Output of a DFT surrogate for materials that may not exist (not calculations).

With ML-r2SCAN, we obtain for VRuZn6 (space group P4/mmm) an absorption of a small sphere in water (700 to 1350 nm) of 4.6 μm²/μm³.

With ML-r2SCAN, we obtain for La5Ru2As (space group I4/mcm) an absorption of a small sphere in water (700 to 1350 nm) of 4.6 μm²/μm³.